Estimates, from a fitted model

For each compound: ML-estimated enthalpy of formation from the elements [eV/at.]; ML-estimated melting point [kelvins]
Y5As3, -1.38 2300
Cd3N2, 0.25 1200
AuCu3Se2, -0.16 1100
FeRbBaO3, -2.19 1500
Ni2Te3, -0.26 1100
Au2Co, 0.09 1300
CrSbOF4, -2.51 950
F5Sb, -2.26 370
EuI3, -1.50 840
GaH9C3POBr3, -0.39 370
OsNd, -0.12 1800
AgCdCl3, -1.06 660
NbRb2F7, -3.27 710
RuMg, -0.02 1500
ClO3, -0.12 220
InClF6, -1.48 390
Bi2Be3, 0.12 1100
La2O3Ti, -3.19 2200
tetragonal Cr2W0.7Mo0.3O6 (P4_2/mnm), -2.24 2000
Pt17La2, -0.37 2100
Ca2As, -1.09 1800
hexagonal Ba5Sm (P6/mmm), 0.00 980
K9P6Mo3N19, -0.69 1300
TeBr4, -0.39 450